Estimates for ideal, clean interfaces

| Crystal | Theory | Remark | Work of separation [J/m²] |
|---|---|---|---|
| YGe(111) [Cmcm] on top of MoP(10-10) [P-6m2] | ML-estimated r²SCAN+rVV10 | - | 2.13 |
| C2/c Ta2O5(100) on R-3m RbTmS2(10-14) | ML-estimated r²SCAN+rVV10 | - | 0.7 |
| As(0001) [R-3m] on top of Au2O3(010) [Fdd2] | ML-estimated r²SCAN+rVV10 | this method failed a lab check: work of separation | 1.42 |
| Pd4S(001) [P-42_1c] on top of Co2AlSi2(01-11) [P-3m1] | ML-estimated r²SCAN+rVV10 | - | 3.79 |
| Ho(10-10) [P6_3/mmc] on top of Co2B(211) [I4/mcm] | ML-estimated r²SCAN+rVV10 | - | 3.95 |
| In(110) [I4/mmm] on top of AlInAs2(112) [P-4m2] [zincblende (110)] | ML-estimated r²SCAN+rVV10 | this method failed a lab check: work of separation | 0.82 |
| Mo2C(010) [Pbcn] on top of Mg(10-11) [P6_3/mmc] | ML-estimated r²SCAN+rVV10 | - | 3.1 |
| Ca(100) [Fm-3m] on top of Co2AlSi2(11-20) [P-3m1] | ML-estimated r²SCAN+rVV10 | - | 2.16 |